compound & space group & system & method & remark & result \\
\hline
SiAl12 & I4/m & (321) surface & ML-RPBE & - & hydrogen adsorption energy calculated with the RPBE functional 0.05 eV \\
CaMgCdTe3 & Cc & Ca vacancy & ML-HSE & further charges may be stable & (0/1−) defect level above the top of the valence band 0.93 eV \\
Sc$_{4}$GeTe$_{2}$ & #122 & - & ML-r²SCAN & - & elastic shear modulus 37.7 GPa \\
Se in an hcp Co matrix (T = 650 K) & - & - & ML-r²SCAN & - & grain boundary segregation free energy -0.71 eV \\
potassium holmium copper oxide KHo$_{2}$CuO$_{4}$ & #164 & - & ML-HSE & - & electronic part of the relative permittivity (ε$_{el}$) 3.63 \\
Zr2AlCo4Ni2B3Mo2 & P-6m2 & - & ML-r²SCAN & - & K$_{0}$ 221 GPa \\
ZrTe$_{2}$/ML WSi$_{2}$N$_{4}$ contact & - & - & ML-r2SCAN+rVV10 with HSE06 band edges & this method failed a lab check & n-SBH 2.01 eV \\
intermetallic La$_{5}$Co$_{2}$In & #71 & (110) slab & ML-r²SCAN & - & surface formation energy 0.71 J m-2 \\
non-crystalline As$_{44}$Te$_{11}$Se$_{45}$ & - & - & ML-HSE & a learned potential made the glass & predicted gap without tail states 1.94 eV \\
Si/Al$_{0.75}$Ga$_{0.25}$As$_{0.375}$P$_{0.625}$ heterostructure (substrate: Si(110)) & - & - & ML-HSE06 + SOC & this method failed a lab check & conduction band step from the first layer to the second layer 0.13 eV \\
nickel metasilicate & #161 & temperature: 300 & ML-r²SCAN & - & isotope-pure κ$_{ph}$ at T = 300 K, averaged over directions (BTE, r2SCAN) 21.7 W m⁻¹ K⁻¹ \\
amorphous In69Sn14Zn11Si6 oxide & - & - & ML-r2SCAN+rVV10 & a learned potential made the glass & modulus of elasticity in tension 107 GPa \\
GaP with an a-N$_{0.6}$Be$_{0.4}$O$_{1.9}$ overlayer & - & - & ML-r2SCAN with hybrid band edges & a learned potential made the glass; this method failed a lab check & conduction band step from the semiconductor to the insulator 1.91 eV \\
intermetallic Ca$_{2}$Pd$_{2}$Ni & #71 & - & ML-r²SCAN & - & K$_{0}$ 78 GPa \\
ScNi/O-terminated diamond(100) & - & - & ML-r2SCAN with HSE06 band edges & this method failed a lab check & n-SBH 3.59 eV \\
Cr$_{4}$SiO$_{8}$ & #12 & chromium antisite on the silicon site & ML-r2SCAN with HSE06 band edges & further charges may be stable & (0/1−) defect level above the top of the valence band 1.94 eV \\
P4/mmm MnPt(001) on Fm-3m LiF(100) & - & - & ML-r2SCAN+rVV10 & this method failed a lab check & work per unit area to separate the interface into two free surfaces 0.48 J m-2 \\
In$_{0.8125}$Ga$_{0.1875}$As$_{0.8125}$Sb$_{0.1875}$/InAsP (62.5% P) heterostructure (substrate: InAs(001)) & - & - & ML-HSE06 + SOC & this method failed a lab check & valence band step from the second layer to the first layer 0.33 eV \\
molybdenum nickel aluminum arsenide MoNi$_{3}$AlAs$_{4}$ & #40 & - & ML-r2SCAN+rVV10 & - & predicted E$_{gap}$ 0.00 eV \\
SrHf$_{0.75}$Ti$_{0.25}$O$_{3}$/LaScO$_{3}$ heterostructure (substrate: K$_{0.5}$Ag$_{0.5}$SbO$_{3}$(001)) & - & - & an ML model of a dielectric-dependent hybrid + SOC & this method failed a lab check & conduction band step from the first layer to the second layer 1.56 eV \\
Na2TlCrWO6 & P1 & - & ML-r2SCAN+U & - & predicted E$_{gap}$ 1.81 eV \\
tin phosphide Sn$_{3}$P$_{4}$ & #215 & gallium-for-tin substitution & ML-DD-RSH-CAM & further charges may be stable & (0/1−) defect level above the top of the valence band 0.03 eV \\
sodium bismuth iron oxide NaBi$_{2}$FeO$_{6}$ & #4 & - & ML-r2SCAN+U, with HSE06's ε∞ & - & static k value 24.3 \\
intermetallic Fe$_{3}$Ir & #59 & (201) slab & ML-r²SCAN & - & E$_{vac}$ − E$_{F}$ 4.66 eV \\